According to ML-r²SCAN, the (11-20) surface of CuGa (P63/mmc) has a WF of 4.6 eV.